These calculated values have been blurred a little, so none is exact

According to approximate HSE06 hybrid DFT, La on Hf's site next to Sc on Hf's site in monoclinic HfO2 in P21/c (remark: the host may rearrange around La_Hf–Sc_Hf(0)) has a complex binding energy for (La_Hf–Sc_Hf)^× from La_Hf^× + Sc_Hf^× (positive means attraction) of 1.18 eV. According to approximate HSE06 hybrid DFT, C replacing O adjacent to Hf replacing Al in alpha-aluminum(III) oxide (remark: C_O–Hf_Al(+5) may not be converged; C_O–Hf_Al(+4) may not be converged; the host may rearrange around C_O–Hf_Al(+4); the host may rearrange around C_O–Hf_Al(+5)) has a (5+/4+) level relative to the valence band maximum of 1.18 eV. According to approximate HSE06 hybrid DFT, an Al substitutional adjacent to a S substitutional in elemental silicon-I has a complex binding energy for EF at the VBM (positive means attraction) of 1.65 eV.